{"formula": "CoNbY", "sg": "Pbcm", "case": "(011) surface", "xc": "ML-r2SCAN meta-GGA", "γ_surf [J/m^2]": 1.62}